Estimates for ideal, clean interfaces

LuMg (110) on a Mg$_2$Sn (110) substrate / ML-estimated r2SCAN+rVV10 (remark: this method failed a lab check: work of separation) / ideal work of separation 1.65 J/m²